Sc2Ni3MoRh6 (space group I4/mmm, tetragonal) / ML-r²SCAN / intrinsic resistivity at 300 K 23.1 uOhm cm
NpAsSe (space group P21/m, monoclinic) / ML-PBEsol / intrinsic resistivity at 300 K 66 uOhm cm